Output of a DFT surrogate for known or invented materials.

When the CoSi₂(110)–1L-InSe interface is calculated with ML-r²SCAN+rVV10, the unrelaxed interfacial cleavage energy is 0.6 J/m^2. We ran ML-r²SCAN+rVV10 on Cmcm V2B3(111) on Pnma ZrGe(001), fit 2 (remark: this method failed a lab check) and found that its W_sep is 2.8 J/m^2. When the francium manganese gallium fluoride FrMnGaF₆ (space group No. 74) is calculated with ML-r²SCAN+U and HSE06, the ε∞ is 2.2. We ran ML-DFT-HSE06 on substitutional Li on the Zn site in ZnSiAsP (space group No. 24) (remark: further charges may be stable) and found that its acceptor ionization energy (0/1-) is 0.0 eV. We ran ML-DFT-r2SCAN on V₃Pd on top of ZnTe(001) and found that its specific interfacial energy is 1.0 J/m^2. We ran ML-DFT-HSE06 on In on As's site in Ba3In2As4 (space group C2/c) (remark: further charges may be stable) and found that its charge-state transition level (1+/0) referenced to the VBM is 0.3 eV. When the lanthanum indium sulfide LaInS₃ (space group No. 12) is calculated with ML-DFT-r2SCAN, the enthalpy of formation is -1.6 eV atom⁻¹. We ran ML-HSEsol on the cesium calcium iodide CsCaI₃ (space group No. 62) and found that its predicted band gap is 4.9 eV. When Gd6Co4NiGe10 (space group Amm2) is calculated with ML-DFT-r2SCAN, the compression modulus is 103 GPa. We ran ML-r²SCAN with HSE06's shift on amorphous TiYSiON (29.6 at.% Ti, 10 at.% Y, 2.1 at.% Si, 18.1 at.% O and 40.2 at.% N) (remark: a learned potential made the glass; this method failed a lab check) and found that its predicted Tauc bandgap Eg is 2.9 eV. We ran ML-r²SCAN+rVV10 on amorphous germanium-antimony-selenium-sulfur (8 at.% Ge, 38 at.% Sb, 6 at.% Se and 48 at.% S) (remark: a learned potential made the glass) and found that its Young's modulus is 20 GPa. We ran ML-DFT-r2SCAN on VB on InGaAs2(110) and found that its specific interfacial energy is 2.1 J/m^2. We ran ML-DFT-r2SCAN on GeNb₂MoS₆ (space group No. 182) and found that its compression modulus is 78 GPa. When the In₀.₃₁₂₅Al₀.₆₈₇₅P/Al₀.₃₇₅Ga₀.₆₂₅As heterojunction, strained to In₀.₃₇₅Al₀.₆₂₅As (001) is calculated with ML-HSE06+SOC (remark: this method failed a lab check), the Ec(Al₀.₃₇₅Ga₀.₆₂₅As) - Ec(In₀.₃₁₂₅Al₀.₆₈₇₅P) is 0.1 eV. We ran ML-DFT-HSE06 on CsIn3Te4 (space group P4/mcc) and found that its predicted band gap is 1.3 eV. When a-Si₂₈.₄Ba₁₂Al₂.₆O₂₅.₆N₃₁.₃ is calculated with ML-r²SCAN+rVV10 (remark: a learned potential made the glass), the Young's modulus is 94 GPa.